InAs/Hg0.375Zn0.625S0.0625Se0.9375 on GaSb(110) | ML-HSE06 + spin-orbit coupling (remark: this method failed a lab check) | band offset VBM(InAs) − VBM(Hg0.375Zn0.625S0.0625Se0.9375): 0.41 eV
In0.9375Ga0.0625As0.6875P0.3125/In0.125Ga0.875P on In0.6875Al0.3125P(110) | ML-HSE06 + spin-orbit coupling (remark: this method failed a lab check) | band offset VBM(In0.9375Ga0.0625As0.6875P0.3125) − VBM(In0.125Ga0.875P): 0.42 eV
In0.25Al0.75As0.3125P0.6875/InGaAs (87.5% In) grown on Al0.125Ga0.875Sb(001) | ML-HSE06 + spin-orbit coupling (remark: this method failed a lab check) | band offset VBM(In0.25Al0.75As0.3125P0.6875) − VBM(In0.875Ga0.125As): -0.25 eV
SiGe (9.375% Ge)/SiGe (40.625% Ge) grown on Si0.875Ge0.125(001) | ML-HSE06 + spin-orbit coupling (remark: this method failed a lab check) | band offset VBM(Si0.90625Ge0.09375) − VBM(Si0.59375Ge0.40625): -0.31 eV